Surrogate-model predictions

Formula	Theory	Remark	Work of separation [J/m²]
TaN(11-20) [P-62m] covered by cubic ScSe(100)	surrogate r²SCAN+rVV10	-	2.35
cubic LuMg(100) covered by tetragonal Y2BiO2(001)	surrogate r²SCAN+rVV10	-	3.04
hexagonal CuS(0001) covered by hexagonal V2AlC(0001)	surrogate r²SCAN+rVV10	-	4.73
tetragonal Ba3SiO5(112) covered by fluorite-type NiSi2(110)	surrogate r²SCAN+rVV10	this method failed a lab check: work of separation	0.46
Pm-3m Ni3Si(110) on Fm-3m Au(110)	surrogate r²SCAN+rVV10	-	3.45
tetragonal BiOBr(001) covered by B2 TiTc(100)	surrogate r²SCAN+rVV10	this method failed a lab check: work of separation	0.69
monoclinic Ga2Se3(010) covered by rhombohedral LaCuO3(11-20)	surrogate r²SCAN+rVV10	this method failed a lab check: work of separation	1.15
P63mc CdBr2(0001) on R-3m KLuS2(0001)	surrogate r²SCAN+rVV10	-	0.27
TiN(001) on Al2SiO5(001)	surrogate r²SCAN+rVV10	this method failed a lab check: a work of adhesion's change between two substrates	0.91
tetragonal CuAlSe2(110) covered by hexagonal LiO(0001)	surrogate r²SCAN+rVV10	-	0.6
Immm K2PtS2(001) on P63/mmc GaS(0001)	surrogate r²SCAN+rVV10	-	0.23
I4/mcm Nb5Si3(110) on Pm-3m Ca3BiN(100)	surrogate r²SCAN+rVV10	this method failed a lab check: work of separation	1.75
P6/mmm SrPd5(10-10) on Fm-3m LiF(100)	surrogate r²SCAN+rVV10	this method failed a lab check: work of separation	0.5
cubic PdCu3(100) covered by cubic VN(100)	surrogate r²SCAN+rVV10	-	1.96
Ru(0001) on Si-ended V3Si(111) (A15 structure)	surrogate r²SCAN+rVV10	this method has passed no lab check, and failed one on pairs that react	4.83
tetragonal TaAs(001) covered by hexagonal AuSn(10-11)	surrogate r²SCAN+rVV10	-	2.94
orthorhombic Ni3B(010) covered by kagome CoSn(0001)	surrogate r²SCAN+rVV10	-	4.52
cubic ZnSe(110) covered by hexagonal WC(10-10)	surrogate r²SCAN+rVV10	this method failed a lab check: work of separation	0.88
trigonal SiO2(01-11) covered by cubic TiNiSn(110)	surrogate r²SCAN+rVV10	-	2.02
cubic HfN(100) covered by monoclinic Ni3Sn4(100)	surrogate r²SCAN+rVV10	-	2.83
fcc Pd(110) covered by monoclinic CoGe(001)	surrogate r²SCAN+rVV10	-	3.98
TiAl(101) on Ta-ended TaN(10−12) (tungsten carbide structure)	surrogate r²SCAN+rVV10	this method has passed no lab check, and failed one on pairs that react	3.56
rhombohedral Ni3S2(01-12) covered by bcc Mo(111)	surrogate r²SCAN+rVV10	-	4.18
hexagonal NiSb(0001) covered by cubic CoSi2(111)	surrogate r²SCAN+rVV10	-	4.08
cubic KZnF3(110) covered by cubic Co2MnGa(110)	surrogate r²SCAN+rVV10	this method failed a lab check: work of separation	0.96
tetragonal Ba2CaWO6(101) covered by cubic HfRu(111)	surrogate r²SCAN+rVV10	this method failed a lab check: work of separation	1.87
monoclinic CuAl(001) covered by cubic Ca(100)	surrogate r²SCAN+rVV10	-	2.29
Fm-3m Cu(100) on Pm-3n Mo3Si(100)	surrogate r²SCAN+rVV10	-	3.88
antifluorite K2Te(110) covered by cubic ScPt3(110)	surrogate r²SCAN+rVV10	this method failed a lab check: work of separation	1.48
rhombohedral AgScO2(01-12) covered by bcc Li(110)	surrogate r²SCAN+rVV10	this method failed a lab check: work of separation	1.59
trigonal SnS2(0001) covered by half-Heusler YNiSb(110)	surrogate r²SCAN+rVV10	-	1.34
tetragonal Li2CN2(101) covered by monoclinic Nb2O5(100)	surrogate r²SCAN+rVV10	-	0.78